Machine-learning estimates, not calculations

Q: What does ML-predicted r2SCAN+rVV10 give for a monoclinic Sr2Ru3O10 (100)/trigonal CaMg2N2 (10-11) stack (remark: this method failed a lab check: work of separation)?
A: The ideal work of separation (W_sep) is 1.3 J m⁻².

Q: What does ML-predicted r2SCAN+rVV10 give for a Co (0001)/orthorhombic perovskite-structured NaTaO3 (001) stack (remark: this method failed a lab check: a work of adhesion's change between two substrates)?
A: The separation work is 1.27 J m⁻².

Q: What does ML-predicted r2SCAN+rVV10 give for a cubic Cs2ZrCl6 (110)/cubic SrF2 (110) stack?
A: The ideal work of separation (W_sep) is 0.23 J m⁻².

Task: estimate the ML-predicted r2SCAN+rVV10 result for Pm-3m NiAl(111) on P63/mmc Sc2O2S(0001) (remark: this method failed a lab check: work of separation).
Answer: ideal work of separation (W_sep) 1.28 J m⁻²